crystal; theory; remark; work of separation [J/m²]
Ti(0001)/matlockite-type LaOBr(001) interface; ML-r2SCAN+rVV10; this method failed a lab check; 0.83
Co(0001) on WO2(100) (tugarinovite structure); ML-r2SCAN+rVV10; this method failed a lab check; 2.11
Cd(0001)/Sc-terminated aluminium diboride-type ScB2(11−21) interface; ML-r2SCAN+rVV10; this method failed a lab check; 1.63
Cu3Au(111)/TiSi-terminated Mn5Si3-type Ti5Si3(10−11) interface; ML-r2SCAN+rVV10; this method failed a lab check; 3.03
Pt3Sn(111)/Si-terminated 312 MAX-type Ti3SiC2(0001) interface; ML-r2SCAN+rVV10; this method failed a lab check; 3.35
Li(110)/ZrO2(100) (polar orthorhombic hafnia type) interface; ML-r2SCAN+rVV10; this method failed a lab check; 1.57
In(101)/scheelite-type CaWO4(001) interface; ML-r2SCAN+rVV10; this method failed a lab check; 0.33
Fe(110)/γ-LiAlO2-type LiAlO2(100) interface; ML-r2SCAN+rVV10; this method failed a lab check; 0.80